Machine-learning estimates, not calculations

Task: estimate the surrogate r2SCAN+rVV10 result for HoTl(100) on Mg3NF3(100) (remark: this method failed a lab check: work of separation).
Answer: work of separation 1.25 J/m²

Task: estimate the surrogate r2SCAN+rVV10 result for Fm-3m TaC(100) on P63/mmc Ru(10-10).
Answer: work of separation 3.53 J/m²

Task: estimate the surrogate r2SCAN+rVV10 result for Pt2Si(101) on KSmS2(0001) (remark: this method failed a lab check: work of separation).
Answer: work of separation 0.45 J/m²

Q: What does surrogate r2SCAN+rVV10 give for Fm-3m NaCl(100) on F-43m CuCl(100)?
A: The work of separation is 0.42 J/m².

Q: What does surrogate r2SCAN+rVV10 give for R-3m KErTe2(10-14) on P-4m2 CdZnTe2(100) [zincblende (110)]?
A: The work of separation is 0.45 J/m².

Q: What does surrogate r2SCAN+rVV10 give for Pnma SrRuO3(100) on P21/m Nb2Se3(10-1)?
A: The work of separation is 0.93 J/m².

Task: estimate the surrogate r2SCAN+rVV10 result for trigonal La2O3(0001) on CaO2(001).
Answer: work of separation 0.73 J/m²

Task: estimate the surrogate r2SCAN+rVV10 result for Cs2Se3(010) on La2O2Te(102).
Answer: work of separation 0.43 J/m²

Task: estimate the surrogate r2SCAN+rVV10 result for Rh(111) on rutile-type TiO2(100) (remark: this method failed a lab check: a work of adhesion's change between two substrates).
Answer: work of separation 1.14 J/m²

Task: estimate the surrogate r2SCAN+rVV10 result for Ni3S2(21-31) on La2O2Te(103) (remark: this method failed a lab check: work of separation).
Answer: work of separation 0.72 J/m²

Q: What does surrogate r2SCAN+rVV10 give for Ba3As2O8(0001) on ScAl3N4(010) [wurtzite (11-20)]?
A: The work of separation is 0.97 J/m².

Q: What does surrogate r2SCAN+rVV10 give for Ni3P(110) on hexagonal NbN(10-12)?
A: The work of separation is 3.63 J/m².

Task: estimate the surrogate r2SCAN+rVV10 result for Rh(111) on K(110).
Answer: work of separation 1.25 J/m²

Q: What does surrogate r2SCAN+rVV10 give for cubic TaN(100) on Ta4AlC3(0001)?
A: The work of separation is 3.8 J/m².

Task: estimate the surrogate r2SCAN+rVV10 result for FeF2(001) on Ba4Sb2O(001).
Answer: work of separation 1.4 J/m²

Task: estimate the surrogate r2SCAN+rVV10 result for Au(111) on Hf2S(0001).
Answer: work of separation 3.95 J/m²

Task: estimate the surrogate r2SCAN+rVV10 result for PtSi(011) on Rh(100).
Answer: work of separation 4.24 J/m²

Task: estimate the surrogate r2SCAN+rVV10 result for Cu3Ge(001) on ThO2(110) (remark: this method failed a lab check: work of separation).
Answer: work of separation 0.82 J/m²

Q: What does surrogate r2SCAN+rVV10 give for Ba4As2O(001) on Bi2GeTe4(0001)?
A: The work of separation is 0.53 J/m².

Task: estimate the surrogate r2SCAN+rVV10 result for NbO(100) on BaO2(110) (remark: this method failed a lab check: work of separation).
Answer: work of separation 4.27 J/m²

Task: estimate the surrogate r2SCAN+rVV10 result for hexagonal Si3N4(0001) on trigonal La2O3(0001).
Answer: work of separation 3.25 J/m²

Q: What does surrogate r2SCAN+rVV10 give for CdF2(111) on Ag2O(100)?
A: The work of separation is 0.98 J/m².

Task: estimate the surrogate r2SCAN+rVV10 result for W2B(211) on Mo2B(211).
Answer: work of separation 6.04 J/m²

Task: estimate the surrogate r2SCAN+rVV10 result for TaS2(0001) on Ca3SiO(110) (remark: this method failed a lab check: work of separation).
Answer: work of separation 1.73 J/m²